crystal & symmetry & functional & result \\
\hline
BGGSe & P1, No. 1 & ML-r2SCANh & density 4.97 g cm⁻³ \\
Co2CuGe & I4/mmm, No. 139 & ML-r2SCAN meta-GGA & ε_2 at 1.5 eV excluding the intraband (Drude) term 26.8 \\
La2VAl4Hf2 & I4/mmm, No. 139 & ML-r2SCAN meta-GGA & bulk modulus −V(∂P/∂V) 75 GPa \\
Pm-3m BaMoO3(100) on C2/c Nb2O5(100) & - & ML-r2SCAN+rVV10 & dipole potential step across the interface -2.04 eV \\